Surrogate-model predictions

Task: estimate the ML-HSE06 hybrid DFT result for the carbon-beryllium pair (C_O–Be_i) in m-hafnium oxide (remark: shallow levels aren't counted).
Answer: (2+/0) CTL above the VBM 2.32 eV